Task: estimate the ML-DFT (r2SCAN) result for the (001) MoNb3 surface [Cmcm, no. 63].
Answer: r2SCAN-calculated sulfur adsorption energy ΔE_S -3.48 eV

Q: What does an ML model of the study of adsorption in HSE06+D4 (starting from r2SCAN's structures) give for the (100) O7Sc3V surface [Fm-3m, no. 225]?
A: The HSE06-D4 adsorption energy of CO is -0.72 eV.